Values estimated by a neural network for possibly hypothetical materials (not calculations).

[an ML model of a dielectric-dependent hybrid + spin-orbit coupling] SrHfO3/SrZr0.25Sn0.75O3 grown on AgTaO3(001) (remark: this method failed a lab check): electron barrier from the first layer into the second layer = -0.89 eV
[ML-r2SCAN meta-GGA] AgBiNiTeO6 [Pc]: average LTC at 300 K excluding isotope scattering, from r2SCAN Boltzmann transport calculations = 1.68 W m-1 K-1
[ML-r2SCAN meta-GGA] a-SiO2/a-HfO2 interface with Nd–Sm oxide interlayer (cation ratio 75:25) (remark: a learned potential made the glass; this method failed a lab check; the HfO2 is largely crystalline): shift in threshold voltage = -0.562 V
[ML-r2SCAN meta-GGA] ScIr4Sn6 [I-42m], (102) slab: surface energy γ = 1.14 J/m²
[ML-r2SCAN meta-GGA] Ag2TiS3 [C2/m]: electron effective mass m* = 1.65 m₀
[ML-r2SCAN meta-GGA] LaCo5Cu2Te4Pd4 [Cmmm]: G = 35.6 GPa
[ML-r2SCAN+rVV10] La12Ga3P4 [Im-3m]: E_form = -0.94 eV/atom
[ML-r2SCAN meta-GGA] Pt5Ru4In [P4/mmm]: plasma frequency = 5.40 eV